Calculated results with some random noise added

## baddeleyite-type HfO2, 1NN complex of one Nb atom in place of a host Hf atom with the Sr_Hf substitutional defect
approximate HSE06 results
binding energy with the Fermi level at mid-gap: 0.28 eV

## 4H-SiC, As on Si's site next to N on C's site
approximate HSE06 results
charge-conserving binding energy for As_Si(+1) + N_C(+1) + 2 e⁻ → As_Si–N_C(0): 1.62 eV